Output of a DFT surrogate for real and hypothetical materials:

crystal; space group; method; conduction spin splitting coefficient α [eV Å]
Ge₂SiS₆; No. 68; ML-r2SCAN with spin–orbit coupling; 0.0000